Machine-learning estimates, not calculations

Au(100) [Fm-3m]/AlInP2(001) [P-4m2] [zincblende (100)] interface by surrogate r2SCAN+rVV10 (remark: this method failed a lab check: work of separation) → ideal work of separation (W_sep) 1.5 J/m^2